Surrogate-model predictions

## Pnma K2SO4(001) on P-3m1 CaMg2Bi2(10-11)
ML-predicted r2SCAN+rVV10 results
W_sep: 0.42 J/m^2

## Ni3Si(110) (Pm-3m)/ZrN(100) (Fm-3m) stack
ML-predicted r2SCAN+rVV10 results
W_sep: 3.27 J/m^2

## Ru2B3(10-11) (P63/mmc)/Tc(10-11) (P63/mmc) stack
ML-predicted r2SCAN+rVV10 results
W_sep: 5.66 J/m^2

## InBi(102) (P4/nmm)/MoO2(010) (P21/c) stack
ML-predicted r2SCAN+rVV10 results
W_sep: 0.61 J/m^2

## PtCoO2(0001) (R-3m)/Zr3AlN(001) (Cmcm) stack
ML-predicted r2SCAN+rVV10 results
W_sep: 6.25 J/m^2

## Fe3O4(100) (Fd-3m)/MoC(10-10) (P-6m2) stack
ML-predicted r2SCAN+rVV10 results
W_sep: 3.61 J/m^2

## PtCoO2(0001) (R-3m)/Tm2O2S(0001) (P-3m1) stack
ML-predicted r2SCAN+rVV10 results
remark: this method failed a lab check: work of separation
W_sep: 2.65 J/m^2

## TbHg(111) (Pm-3m)/Al2O3(0001) (R-3c) stack
ML-predicted r2SCAN+rVV10 results
remark: this method failed a lab check: work of separation
W_sep: 2.05 J/m^2

## W(110)/Ta2C(01−12) interface
ML-predicted r2SCAN+rVV10 results
remark: this method has passed no lab check, and failed one on pairs that react
W_sep: 4.33 J/m^2

## PdAs2(100) (Pa-3)/NbRu(110) (P4/mmm) stack
ML-predicted r2SCAN+rVV10 results
W_sep: 3.33 J/m^2

## P21/m HfTe3(001) on Pnma Nb2C(100)
ML-predicted r2SCAN+rVV10 results
W_sep: 2.24 J/m^2

## P21/m ZrSe3(001) on R3c LiTaO3(11-20)
ML-predicted r2SCAN+rVV10 results
W_sep: 0.33 J/m^2

## V2C(111) (Pbcn)/V(110) (Im-3m) stack
ML-predicted r2SCAN+rVV10 results
W_sep: 5.18 J/m^2

## I4/mcm SrS2(112) on P42/mnm MnO2(100)
ML-predicted r2SCAN+rVV10 results
W_sep: 1.22 J/m^2

## NaCl(100) (Fm-3m)/Al5C3N(0001) (P63/mmc) stack
ML-predicted r2SCAN+rVV10 results
W_sep: 0.33 J/m^2

## DyH2(110) (Fm-3m)/LaZn(110) (Pm-3m) stack
ML-predicted r2SCAN+rVV10 results
W_sep: 1.77 J/m^2

## I-43m Li3NbO4(100) on P4/nmm BiOF(001)
ML-predicted r2SCAN+rVV10 results
W_sep: 0.58 J/m^2

## P212121 Ag2SiO3(001) on Pnma BiF3(100)
ML-predicted r2SCAN+rVV10 results
W_sep: 1.11 J/m^2

## R-3m KLaTe2(10-14) on Ia-3 AgSbF6(100)
ML-predicted r2SCAN+rVV10 results
W_sep: 0.93 J/m^2

## P63/mmc Be(0001) on Immm Ti3B4(001)
ML-predicted r2SCAN+rVV10 results
W_sep: 3.35 J/m^2

## Re(0001)/Y2Si2O7(111) interface
ML-predicted r2SCAN+rVV10 results
remark: this method failed a lab check: a work of adhesion's change between two substrates
W_sep: 1.01 J/m^2

## Nb3Au(110) (Pm-3n)/NdAlO3(10-14) (R-3c) stack
ML-predicted r2SCAN+rVV10 results
remark: this method failed a lab check: work of separation
W_sep: 2.47 J/m^2

## Pd(111) (Fm-3m)/MgTe2(100) (Pa-3) stack
ML-predicted r2SCAN+rVV10 results
remark: this method failed a lab check: work of separation
W_sep: 1.87 J/m^2

## Cmcm CaTi2O4(001) on P63/mmc Zr(10-11)
ML-predicted r2SCAN+rVV10 results
W_sep: 2.75 J/m^2